{"compound": "cubic Laves phase YNi₂(110)/fluorite-type HgF₂(111)", "method": "ML-r2SCAN+rVV10 with HSE06 band edges", "remark": "this method failed a lab check", "electron barrier [eV]": -0.28}
{"compound": "monoclinic TaAs₂(20-1)/rhombohedral GeTe(11-20)", "method": "ML-r2SCAN+rVV10 with HSE06 band edges", "remark": "this method failed a lab check", "electron barrier [eV]": 0.67}
{"compound": "AlB2-type ThNi₂(10-10)/cubic GeTe(110)", "method": "ML-r2SCAN+rVV10 with HSE06 band edges", "remark": "this method failed a lab check", "electron barrier [eV]": 0.43}
{"compound": "hexagonal Re(10-10)/SnSe(100) (Pnma)", "method": "ML-r2SCAN+rVV10 with HSE06 band edges", "remark": "this method failed a lab check", "electron barrier [eV]": 0.18}
{"compound": "face-centered cubic Ag(111)/orthorhombic BiInO₃(100), fit 4", "method": "ML-r2SCAN+rVV10 with HSE06 band edges", "remark": "this method failed a lab check", "electron barrier [eV]": 1.57}
{"compound": "L12 NbIr₃(100)/Ruddlesden-Popper Ca₃Ti₂O₇(100)", "method": "ML-r2SCAN+rVV10 with HSE06 band edges", "remark": "this method failed a lab check", "electron barrier [eV]": 0.21}
{"compound": "tetragonal Ir₃Si(001)/tetragonal AgLaOS(102)", "method": "ML-r2SCAN+rVV10 with HSE06 band edges", "remark": "this method failed a lab check", "electron barrier [eV]": 1.02}
{"compound": "cubic CoSi(100)/monazite-type LaVO₄(001)", "method": "ML-r2SCAN+rVV10 with HSE06 band edges", "remark": "this method failed a lab check", "electron barrier [eV]": 0.92}
{"compound": "Fd-3m LaMg2(100) on I-42d MgSiAs2(101)", "method": "ML-r2SCAN+rVV10 with HSE06 band edges", "remark": "this method failed a lab check", "electron barrier [eV]": 0.42}
{"compound": "L21 Co₂MnSn(100)/Ruddlesden-Popper Ba₂ZrS₄(001)", "method": "ML-r2SCAN+rVV10 with HSE06 band edges", "remark": "this method failed a lab check", "electron barrier [eV]": -0.78}
{"compound": "cubic NdB₆(111)/orthorhombic Sn₂S₃(001)", "method": "ML-r2SCAN+rVV10 with HSE06 band edges", "remark": "this method failed a lab check; 4f levels left out", "electron barrier [eV]": 0.31}
{"compound": "trigonal Sb₂Te(0001)/orthorhombic AgCu₂PS₄(110), fit 3", "method": "ML-r2SCAN+rVV10 with HSE06 band edges", "remark": "this method failed a lab check", "electron barrier [eV]": 1.49}
{"compound": "TaN(10-10) (P-6m2)/cubic ScN(100)", "method": "ML-r2SCAN+rVV10 with HSE06 band edges", "remark": "this method failed a lab check", "electron barrier [eV]": 0.44}
{"compound": "α-MoB(001)/SiC(110) (F-43m)", "method": "ML-r2SCAN+rVV10 with HSE06 band edges", "remark": "this method failed a lab check", "electron barrier [eV]": 0.53}
{"compound": "CsCl-type ThTe(110)/cubic CsPbF₃(110)", "method": "ML-r2SCAN+rVV10 with HSE06 band edges", "remark": "this method failed a lab check", "electron barrier [eV]": 0.96}
{"compound": "A15 Nb₃Au(110)/half-Heusler ZrCoBi(110)", "method": "ML-r2SCAN+rVV10 with HSE06 band edges", "remark": "this method failed a lab check", "electron barrier [eV]": 0.45}
{"compound": "R32 Ni3Se2(10-11) on R-3c Al2O3(01-12)", "method": "ML-r2SCAN+rVV10 with HSE06 band edges", "remark": "this method failed a lab check", "electron barrier [eV]": 4.36}
{"compound": "TiSi₂(111) (Fddd)/rhombohedral NaYS₂(10-14)", "method": "ML-r2SCAN+rVV10 with HSE06 band edges", "remark": "this method failed a lab check", "electron barrier [eV]": 1.04}
{"compound": "hexagonal Ti(10-11)/cubic RuGe(100)", "method": "ML-r2SCAN+rVV10 with HSE06 band edges", "remark": "this method failed a lab check", "electron barrier [eV]": 0.35}
{"compound": "I4/mcm Fe2B(101) on Fd-3m La2Zr2O7(110)", "method": "ML-r2SCAN+rVV10 with HSE06 band edges", "remark": "this method failed a lab check", "electron barrier [eV]": 1.85}
{"compound": "I41/amd YSi2(001) on Fm-3m KCl(100)", "method": "ML-r2SCAN+rVV10 with HSE06 band edges", "remark": "this method failed a lab check", "electron barrier [eV]": 3.04}
{"compound": "hexagonal Cd(0001)/antifluorite Na₂Te(110)", "method": "ML-r2SCAN+rVV10 with HSE06 band edges", "remark": "this method failed a lab check", "electron barrier [eV]": 0.87}
{"compound": "P21/m ZrTe3(001) on I4/mmm Nd2O2Te(103)", "method": "ML-r2SCAN+rVV10 with HSE06 band edges", "remark": "this method failed a lab check; 4f levels left out", "electron barrier [eV]": 2.12}
{"compound": "cubic Ca(100)/monoclinic LaTaO₄(001)", "method": "ML-r2SCAN+rVV10 with HSE06 band edges", "remark": "this method failed a lab check", "electron barrier [eV]": 0.41}
{"compound": "fcc Pt(111)/tetragonal Pr₂O₂Te(103)", "method": "ML-r2SCAN+rVV10 with HSE06 band edges", "remark": "this method failed a lab check; 4f levels left out", "electron barrier [eV]": 1.55}
{"compound": "α-Al(100)/cubic antiperovskite K₃AuO(100)", "method": "ML-r2SCAN+rVV10 with HSE06 band edges", "remark": "this method failed a lab check", "electron barrier [eV]": 0.24}
{"compound": "α-Al(111)/rhombohedral NaYS₂(0001), fit 2", "method": "ML-r2SCAN+rVV10 with HSE06 band edges", "remark": "this method failed a lab check", "electron barrier [eV]": 2.28}
{"compound": "cubic NiAl(110)/chalcopyrite ZnSnSb₂(110)", "method": "ML-r2SCAN+rVV10 with HSE06 band edges", "remark": "this method failed a lab check", "electron barrier [eV]": 0.12}
{"compound": "MAX-phase Zr₂InN(0001)/γ-Sr₂GeSe₄(010)", "method": "ML-r2SCAN+rVV10 with HSE06 band edges", "remark": "this method failed a lab check", "electron barrier [eV]": 0.37}
{"compound": "Fm-3m Pt(110) on I-42m Cu2CdSiTe4(001)", "method": "ML-r2SCAN+rVV10 with HSE06 band edges", "remark": "this method failed a lab check", "electron barrier [eV]": 0.67}
{"compound": "hexagonal Dy(0001)/trigonal La₂O₂S(0001), fit 3", "method": "ML-r2SCAN+rVV10 with HSE06 band edges", "remark": "this method failed a lab check; 4f levels left out", "electron barrier [eV]": 0.52}
{"compound": "orthorhombic PtGe(001)/orthorhombic SrZrO₃(010)", "method": "ML-r2SCAN+rVV10 with HSE06 band edges", "remark": "this method failed a lab check", "electron barrier [eV]": 1.70}